ML estimates for possibly hypothetical materials (not simulated directly)

With ML-rev-vdW-DF2, we obtain for CsSrTePb4F9 (C2) a shear modulus of 11.5 GPa.